formula; space group; functional; direct absorption at 589 nm [per μm]
FrKTl2Br4; P2/m; ML-r²SCAN+rVV10 shifted to the HSE06 gap; 0